* La3CeB4Cl5 (C2/m): ML-r2SCAN+rVV10 atomic volume 22.2 Å³/atom
* La4Y4AlVNi (C2/m): ML-r²SCAN atomic volume 29.6 Å³/atom
* ScAg3Te3 (R-3): ML-r²SCAN atomic volume 26.5 Å³/atom
* FeCuIrO5 (P4mm): ML-r²SCAN atomic volume 11.0 Å³/atom